compound	theory	remark	work of separation [J/m²]
Fm-3m PtIn2(111) on F-43m BN(110)	ML-r2SCAN+rVV10	this method failed a lab check	0.49